Surrogate-model predictions

According to estimated r2SCAN, diffusion of interstitial phosphorus in zinc telluride ZnTe (q = +1) has a migration barrier of 0.6 eV.

At the ML-estimated HSE06 level, migration of the Bi_Si–V_Si pair in cubic CSi (F-43m, No. 216) (3C, q = -2) shows a migration barrier of 3.81 eV.